Estimated by a model fitted to DFT

Task: estimate the ML-r2SCAN result for Sn_Si–V_Si pair with charge +2 in 4H-SiC.
Answer: activation energy for migration 6.56 eV